compound, space group, functional, result
C15H16INORu, P-1, ML-r²SCAN+rVV10, energy of formation -0.07 eV/atom
NbYC2, No. 153, ML-r2SCAN, phonon-limited resistivity at 300 K 83 μΩ cm
Ca(SeH)I, C2/m, ML-r²SCAN+rVV10, hole mass 1.38 m_e
(001)-oriented Cd5SeS4 surface, No. 82, ML-r²SCAN+rVV10, surface energy 0.69 J/m2